| crystal | symmetry | method | result |
|---|---|---|---|
| BaMg(BO3)F | Cm | ML-r2SCAN meta-GGA | total infrared intensity 4228 km/mol |
| apatite-type Ba<sub>5</sub>Mn<sub>3</sub>O<sub>12</sub>F | - | ML-r2SCAN+U and HSE06 | maximum IR mode intensity 4614 km/mol |
| orthorhombic MgZr<sub>4</sub>Ta<sub>4</sub>Co<sub>7</sub>Pt<sub>4</sub> | Cmmm | ML-r2SCAN meta-GGA | 66 component of the elastic stiffness tensor in Voigt notation 74.7 GPa |
| PdHfRh6 | P63mc | ML-r2SCAN meta-GGA | SOC-corrected cohesive energy 5.57 eV/atom |